compound & symmetry & case & method & formation energy E$_{f}$ [eV] \\
\hline
CaO & P4/nmm & neutral O vacancy, O-rich & ML-r²SCAN+rVV10 & 6.97 \\